## Cu4LaCa2P4 (Immm)
ML-DFT-r2SCAN results
σ_abs/V for a small spherical nanoparticle in water at λ = 400–700 nm: 10.8 μm²/μm³